These calculated values have been blurred a little, so none is exact.

Applied to the BaZr$_{0.5}$Ti$_{0.5}$O$_3$/PbSnO$_3$ heterojunction, pseudomorphic on PbSnO$_3$(001), approximate dielectric-dependent hybrid + spin-orbit coupling gives the hole barrier from the first layer into the second as -0.4 eV.
The approximate DFT (r2SCAN) prediction for the migration barrier (in all three dimensions) of Be diffusing interstitially in zinc-blende ZnS (+2 charge state) is about 1.15 eV.
In approximate r2SCAN (Ansatz, on a learned potential's structure, mesh ang: 32), the segregation energy per defect associated with a Σ3(111) grain boundary in Cu with O in hole 1 and its roomy atom taken out and S for its tight atom, in a 4-fold cell is -0.38 eV.
At the approximate r2SCAN with HSE06 band edges level, the electron barrier for Er3Si5 on H-terminated diamond(110) (remark: this method failed its lab check; 4f levels left out) is 3.72 eV.
The approximate r2SCAN+rVV10 functional places the work of separation for Ca$_5$P$_3$O$_{12}$F(10$\bar{1}$1) on top of tetragonal PbTiO$_3$(100) at about 0.9 J/m².
The approximate hybrid DFT (HSE06) functional places the migration barrier (in all three dimensions) for Cu diffusing interstitially in bixbyite In$_2$O$_3$ (+1 charge state) at about 0.9 eV.
Question: For As diffusing interstitially in wurtzite BeO (-1 charge state), what is the migration barrier (in all three dimensions) in approximate hybrid DFT (HSE06)? Answer: about 0.62 eV.
Here the conduction band offset (In0.5Al0.5As less In0.5Ga0.5As) for the interface of In$_{0.5}$Al$_{0.5}$As grown on (001) In$_{0.5}$Ga$_{0.5}$As is given by approximate DFT (r2SCAN) as about 0.6 eV.
For diffusion of Au-site Mg via Au vacancies in Au, we find the approximate DFT (r2SCAN) vacancy formation energy to be about 0.84 eV.
